Surrogate-model predictions

crystal & space group & case & theory & result \\
\hline
AlN & P63mc & Ni migration by the interstitial mechanism, wurtzite, charge +1 & ML-predicted r2SCAN & hopping barrier for long-range diffusion 0.99 eV \\
NiSi2 & Fm-3m & Ga on the Ni site paired with a Ni vacancy, fluorite-type & ML-r2SCAN & migration enthalpy 3.41 eV \\
SiC & F-43m & mobile interstitial Mn carrying total charge 0, 3C & ML-predicted r2SCAN & rate-limiting migration barrier 2.38 eV \\
NiSi & - & Cl_Ni–V_Ni pair, orthorhombic & ML-r2SCAN & migration barrier 2.19 eV \\
zinc-blende ZnS & - & interstitial Al [+3] & ML-HSE06 & kinetic barrier to long-range diffusion 1.57 eV \\
BAs & - & La_int in charge state +3, zinc-blende & surrogate r2SCAN & rate-limiting migration barrier 2.35 eV \\
zinc-blende GaSb & - & diffusing Co interstitials in the 0 charge state & ML-r2SCAN & migration energy 0.28 eV \\
diamond & - & Si(i) carrying total charge -2 & surrogate r2SCAN & diffusion barrier 4.54 eV \\